Surrogate-model predictions

{"formula": "zinc-blende GaAs", "sg": "F-43m", "case": "Ag on Ga's site next to Re on Ga's site", "xc": "estimated HSE06", "binding energy (> 0 is attractive) for EF at the VBM [eV]": 0.43}